At the ML-r2SCAN+U+rVV10 level, La2Co2O5 [Pnma] shows a density-of-states mass of conduction electrons of 1.07 m₀.
At the ML-r²SCAN level, Sn2Pt2Sr2La [Immm, #71] shows a K/G of 2.62.
At the ML-r²SCAN level, In5AlY4 [P4/mmm, #123] shows a density of states at the Fermi level of 0.456 per eV per atom.
At the ML-r²SCAN level, CuCo3Sc2 [R-3m, #166] shows an ε″ (interband, 0.5 eV) of 54.
According to ML-r2SCAN+rVV10 shifted to the HSE06 gap, Mg2NaCsAs2 [P4mm, #99] has an index of refraction n for 589 nm light of 3.02.
At the ML-r²SCAN level, Ru3Nb2Ba4O15 [R-3m, #166] shows a cohesive energy of 5.90 eV/atom.
According to ML-r²SCAN, Pt3Ag4Mn [I4/mmm, #139] has a resistivity × MFP, worst axis of 17.3 ×10⁻¹⁶ Ω m².
According to ML-r2SCAN with HSE06 band edges, Ag on Hg's site in Ag2HgSiSe4 [Pmn21] (in the growth that favours it most) (remark: further charges may be stable) has an E_form at the VBM (q = +1) of 0.89 eV.
According to ML-r²SCAN, Au2BiIn6Na2Se [P-31m, #162] has a cell volume per atom of 26.9 Å^3/atom.
According to ML-r²SCAN, Mo2CuPd7 [I4/mmm, #139] has an ε″ (interband, 1.5 eV) of 41.0.
At the ML-r²SCAN level, YTl2Rh9O12 [P-43m] shows a ħω_p (intraband, unscreened) of 2.02 eV.
According to ML-r2SCAN+rVV10 shifted to the HSE06 gap, Fr6NaInSb4H4 [R3m] has a real part of the refractive index at 589 nm with the electric field perpendicular to c of 2.96.
At the ML-r²SCAN level, SnZnCu6 [P2_1/m, #11] shows a smallest principal plasma frequency of 6.95 eV.
At the ML-r2SCAN+rVV10 with HSE06 band edges level, P-62m Yb3Si5(10-10) on Fd-3m C(111) (remark: this method failed a lab check) shows a p-type SBH of 1.10 eV.
At the ML-r²SCAN level, RhKFrF6 [P3m1, #156] shows a magnetic moment per atom of 0.091 μ_B/atom.
According to ML-r²SCAN, Dy2SnS5 [Pbam] has a vibrational Helmholtz energy A_vib at 100 K of 32.6 meV/atom.